Properties predicted by machine learning for real and hypothetical materials.

When Liᵢ in CaO₃W (space group Pnma, no. 62) is calculated with ML-r2SCAN, against HSE06's band edges, the depth of the defect's deepest level from the nearer band edge is 0.299 eV.
We ran ML-r2SCAN+rVV10, against HSE06's band edges on Cuᵢ in Cs₂PdTe₂ (space group Immm, no. 71) and found that its depth of the defect's deepest level from the nearer band edge is 0.349 eV.
We ran ML-r2SCAN, against HSE06's band edges on N_{O} in O₁₁Sr₄Zr₄ (space group P1, no. 1) and found that its depth of the defect's deepest level from the nearer band edge is 0.337 eV.
We ran ML-r2SCAN+rVV10, against HSE06's band edges on Hᵢ in Ga₆GeMgP₈ (space group I4̄2m, no. 121) and found that its depth of the defect's deepest level from the nearer band edge is 0.81 eV.
When interstitial Na in Hf3CO8 (space group P-43m) is calculated with ML-r2SCAN, against HSE06's band edges, the depth of the defect's deepest level from the nearer band edge is 1.04 eV.
We ran ML-r2SCAN, against HSE06's band edges on Si_{As} in boron arsenide (space group F4̄3m, no. 216) and found that its depth of the defect's deepest level from the nearer band edge is 0.177 eV.
We ran ML-r2SCAN, against HSE06's band edges on Beᵢ in N₂SeZr₂ (space group C2/m, no. 12) and found that its depth of the defect's deepest level from the nearer band edge is 0.195 eV.
When N on O's site in Cu2GeO3 (space group Cc) is calculated with ML-r2SCAN, against HSE06's band edges, the depth of the defect's deepest level from the nearer band edge is 0.447 eV.
When As_{Se} in Mg₃Se₄Zn (space group P4̄3m, no. 215) is calculated with ML-r2SCAN+rVV10, against HSE06's band edges, the depth of the defect's deepest level from the nearer band edge is 1.41 eV.
We ran ML-r2SCAN, against HSE06's band edges on Nᵢ in Cu₂GeHgS₄ (space group Pmn2₁, no. 31) and found that its depth of the defect's deepest level from the nearer band edge is 0.431 eV.
We ran ML-r2SCAN, against HSE06's band edges on Fᵢ in GeHgO₈P₂ (space group C2/m, no. 12) and found that its depth of the defect's deepest level from the nearer band edge is 1.61 eV.
When Hᵢ in tritin tetroxide (space group P4₂/mbc, no. 135) is calculated with ML-r2SCAN, against HSE06's band edges, the depth of the defect's deepest level from the nearer band edge is 0.70 eV.
When P_{S} in Cd₃Mg₂S₄Te (space group I4̄m2, no. 119) is calculated with ML-r2SCAN+rVV10, against HSE06's band edges, the depth of the defect's deepest level from the nearer band edge is 0.53 eV.
We ran ML-r2SCAN+rVV10, against HSE06's band edges on interstitial Co in InCl (space group Cmcm) and found that its depth of the defect's deepest level from the nearer band edge is 0.51 eV.
We ran ML-r2SCAN, against HSE06's band edges on Naᵢ in O₆Sc₃Y (space group R3̄, no. 148) and found that its depth of the defect's deepest level from the nearer band edge is 0.88 eV.
When V_{O} in Cd₂FeO₆Sb (space group Fm3̄m, no. 225) is calculated with ML-r2SCAN, against HSE06's band edges, the depth of the defect's deepest level from the nearer band edge is 0.90 eV.
We ran ML-r2SCAN, against HSE06's band edges on interstitial H in AlGaHgTe4 (space group P1) and found that its depth of the defect's deepest level from the nearer band edge is 0.70 eV.
We ran ML-r2SCAN, against HSE06's band edges on interstitial H in AgCu3I4 (space group P-43m) and found that its depth of the defect's deepest level from the nearer band edge is 1.02 eV.
When Cu_{Zn} in CdTe₂Zn (space group I4̄2d, no. 122) is calculated with ML-r2SCAN+rVV10, against HSE06's band edges, the depth of the defect's deepest level from the nearer band edge is 0.49 eV.
We ran ML-r2SCAN+rVV10, against HSE06's band edges on Cdᵢ in germanium arsenide (space group C2/m, no. 12) and found that its depth of the defect's deepest level from the nearer band edge is 0.317 eV.
When Hᵢ in LiO₁₃Sn₃TaZr₂ (space group P2₁, no. 4) is calculated with ML-r2SCAN, against HSE06's band edges, the depth of the defect's deepest level from the nearer band edge is 0.61 eV.
When Pd_{Si} in zinc silicate (space group Pbca, no. 61) is calculated with ML-r2SCAN, against HSE06's band edges, the depth of the defect's deepest level from the nearer band edge is 2.04 eV.
We ran ML-r2SCAN, against HSE06's band edges on interstitial Al in DyNbO4 (space group I41/a) (remark: 4f levels left out) and found that its depth of the defect's deepest level from the nearer band edge is 1.51 eV.
We ran ML-r2SCAN, against HSE06's band edges on K on Ba's site in Ba4ZrSe6 (space group R-3c) and found that its depth of the defect's deepest level from the nearer band edge is 0.411 eV.
We ran ML-r2SCAN+rVV10, against HSE06's band edges on interstitial Bi in InSiAs (space group Imm2) and found that its depth of the defect's deepest level from the nearer band edge is 0.384 eV.
We ran ML-r2SCAN+rVV10, against HSE06's band edges on Sb_{Te} in aluminum telluride (space group Cc, no. 9) and found that its depth of the defect's deepest level from the nearer band edge is 0.68 eV.
We ran ML-r2SCAN+rVV10, against HSE06's band edges on Hᵢ in Sb₂Te₃Zn₄ (space group P222₁, no. 17) and found that its depth of the defect's deepest level from the nearer band edge is 0.56 eV.
We ran ML-r2SCAN+rVV10, against HSE06's band edges on Li_{Mg} in Br₃₆Hf₅Mg₆Pd (space group P321, no. 150) and found that its depth of the defect's deepest level from the nearer band edge is 0.92 eV.
When In on Ge's site in GeS2 (space group P21/c) is calculated with ML-r2SCAN+rVV10, against HSE06's band edges, the depth of the defect's deepest level from the nearer band edge is 1.01 eV.
When V_{O} in Cd₆Co₂O₃₂Sc₄Sn₆Te₃ (space group Ia3̄d, no. 230) is calculated with ML-r2SCAN, against HSE06's band edges, the depth of the defect's deepest level from the nearer band edge is 1.07 eV.
When Cu_{Cd} in CdMgP₄Si₂ (space group I4̄, no. 82) is calculated with ML-r2SCAN, against HSE06's band edges, the depth of the defect's deepest level from the nearer band edge is 0.73 eV.
We ran ML-r2SCAN, against HSE06's band edges on Hᵢ in BaO₄Sn₃ (space group P6̄2c, no. 190) and found that its depth of the defect's deepest level from the nearer band edge is 0.88 eV.